# Machine-learning estimates for known or invented materials (not calculations)

At the ML-r2SCAN level, monoclinic Zn<sub>6</sub>In<sub>3</sub>GaPd<sub>6</sub> (Pm, no. 6) shows a free-carrier plasma frequency of 5.95 eV.
At the ML-RPBE level, the (11-23) surface of Cu3Mn3Se8 (R-3m) shows an E<sub>ad</sub> of N using RPBE of 1.59 eV.
According to ML-r²SCAN+rVV10, hexagonal AlSeBr (P6<sub>3</sub>mc, no. 186) has a B<sub>0</sub> of 24.6 GPa.
According to ML-r2SCAN, crystalline CrMo deposited on a-Al<sub>2</sub>O<sub>3</sub> (remark: a learned potential made the glass; this method failed a lab check) has a WF_eff of 4.13 eV.
At the ML-r2SCAN level, orthorhombic Ba<sub>3</sub>Fe<sub>3</sub>Sn<sub>2</sub> (Cmcm, no. 63) shows an estimated E<sub>gap</sub> of 0.00 eV.
According to ML-r²SCAN+rVV10 with HSE06 band edges, Pt(001) in contact with diamond-structured C(110) has an E<sub>c</sub> − E<sub>F</sub> at the interface of 3.99 eV.
At the ML-r²SCAN and HSE06 level, monoclinic LaBeB<sub>3</sub>O<sub>7</sub> (Pc, no. 7) shows an optical dielectric constant of 3.32.
At the ML-r²SCAN+rVV10 level, BiHBr<sub>2</sub> (2L) (remark: this method failed a lab check) shows a reversible work of separation per unit interface area of 0.210 J/m².
According to an ML model of a dielectric-dependent hybrid + spin-orbit coupling, the junction between SrHf<sub>x</sub>Ti<sub>1−x</sub>O<sub>3</sub> (x = 0.5) and AgNb<sub>x</sub>Sb<sub>1−x</sub>O<sub>3</sub> (x = 0.75) on a (001) LaGaO<sub>3</sub> substrate (remark: this method failed a lab check) has a conduction band offset of AgNb<sub>0.75</sub>Sb<sub>0.25</sub>O<sub>3</sub> with respect to SrHf<sub>0.5</sub>Ti<sub>0.5</sub>O<sub>3</sub> of -1.51 eV.
At the ML-HSE06 level, tetragonal Al<sub>4</sub>CON<sub>2</sub> (I-42m, no. 121) shows an estimated E<sub>gap</sub> of 3.06 eV.
According to ML-r²SCANh, a neutral N vacancy in Zr3N4 (I4/mmm) (N-rich) has a formation enthalpy of 2.24 eV.
At the ML-r²SCAN+rVV10 level, Mo(110) in contact with N-terminated tungsten carbide-structured TaN(10−12) (remark: this method failed a lab check) shows an interfacial cleavage energy of 3.68 J/m².
According to ML-r2SCAN, tetragonal Ir<sub>2</sub>HfSn(112) surface (I4/mmm, no. 139) has a γ<sub>surf</sub> of 1.39 J/m².
At the ML-r²SCAN+rVV10 level, Mg3CdCl8 (R-3m) shows a hole mass of 2.47 m0.
At the ML-r2SCAN level, monoclinic In<sub>2</sub>GeSe<sub>4</sub>(11-2) surface (C2/m, no. 12) shows a γ<sub>surf</sub> of 0.20 J/m².
According to ML-r2SCAN, tetragonal Ti<sub>2</sub>NbZn(001) surface (P4/mmm, no. 123) has a work function φ of 4.05 eV.
At the ML-r²SCAN with HSE06 band edges level, an Ag<sub>O</sub> center in monoclinic Mg<sub>2</sub>HfO<sub>4</sub> (C2/m, no. 12) (remark: further charges may be stable) shows an ε(+1/0) − E<sub>v</sub> of 3.58 eV.
At the ML-r²SCAN+rVV10 level, the (103) surface of ScAgSb2 (P4/nmm) shows a work function φ of 4.46 eV.
According to ML-r²SCAN+rVV10, amorphous tellurium silicon oxide (Te<sub>0.5</sub>Si<sub>0.5</sub>O<sub>2</sub>) (remark: a learned potential made the glass) has a density of 4.12 g/cm3.
According to ML-r²SCAN+rVV10 with HSE06 band edges, P42/m PdS(110) on P63/m Si3N4(0001) has a valence band offset of PdS with respect to Si<sub>3</sub>N<sub>4</sub> of 0.12 eV.
At the ML-r²SCAN with HSE06's shift level, amorphous tantalum aluminum titanium oxide (Al/(Ta+Al+Ti) = 0.14, Ti/(Ta+Al+Ti) = 0.08) (remark: a learned potential made the glass; this method failed a lab check) shows an estimated Tauc band gap of 4.59 eV.
According to ML-r²SCAN with HSE06 band edges, AlGaN<sub>2</sub>(000-1) contacted by IrSn<sub>2</sub> (remark: this method failed a lab check) has an E<sub>c</sub> − E<sub>F</sub> at the interface of 2.60 eV.
At the ML-r²SCAN and r²SCAN+rVV10 level, triclinic Cs<sub>3</sub>ZrFePb<sub>2</sub>S<sub>7</sub> (P-1, no. 2) shows a static relative permittivity of 17.5.
At the ML-r²SCAN with HSE06 band edges level, Si(110) contacted by LaPt<sub>5</sub> (remark: this method failed a lab check) shows an E<sub>c</sub> − E<sub>F</sub> at the interface of 0.67 eV.